Estimates for ideal, clean interfaces

Formula; Method; Remark; Result
film of copper indium sulfide (101) [I4̄2d] on InGaP₂ (100) [P4̄m2] [zincblende (110)]; ML-predicted r²SCAN+rVV10; -; work of separation per unit area 0.84 J/m2
Pm-3m MgAu(100) on Cmce Ba5Sb4(100); ML-predicted r²SCAN+rVV10; this method failed a lab check: work of separation; work of separation per unit area 1.54 J/m2
film of lead sulfide (100) [Fm3̄m] on sodium peroxide (101̄0) [P6̄2m]; ML-predicted r²SCAN+rVV10; -; work of separation per unit area 0.82 J/m2
film of TbMg (100) [Pm3̄m] on Ba₃In₂O₆ (001) [I4/mmm]; ML-predicted r²SCAN+rVV10; this method failed a lab check: work of separation; work of separation per unit area 2.71 J/m2
film of beryllium (0001) on B-ended vanadium diboride (0001); ML-predicted r²SCAN+rVV10; this method has passed no lab check, and failed one on pairs that react; interface separation energy 3.27 J/m2
film of zirconium monosulfide (001) [P4/nmm] on zinc fluoride (100) [P4₂/mnm]; ML-predicted r²SCAN+rVV10; this method failed a lab check: work of separation; work of separation per unit area 0.89 J/m2
film of cadmium bromide (0001) [P6₃mc] on SrZrN₂ (101̄4) [R3̄m]; ML-predicted r²SCAN+rVV10; -; work of separation per unit area 0.47 J/m2
film of tantalum disulfide (0001) [P6₃/mmc] on boron nitride (0001) [P6₃/mmc]; ML-predicted r²SCAN+rVV10; this method failed a lab check: work of separation; work of separation per unit area 0.38 J/m2
film of vanadium (110) on Al-ended aluminum diboride (0001); ML-predicted r²SCAN+rVV10; this method has passed no lab check, and failed one on pairs that react; interface separation energy 4.18 J/m2
R-3m Sb(0001) on R-3c CaCO3(0001); ML-predicted r²SCAN+rVV10; this method failed a lab check: work of separation; work of separation per unit area 0.23 J/m2
I4/mcm W2B(101) on Fm-3m MgO(100); ML-predicted r²SCAN+rVV10; this method failed a lab check: work of separation; work of separation per unit area 0.95 J/m2
Fd-3m LuIr2(110) on Fd-3m Ca2Ta2O7(110); ML-predicted r²SCAN+rVV10; this method failed a lab check: work of separation; work of separation per unit area 1.37 J/m2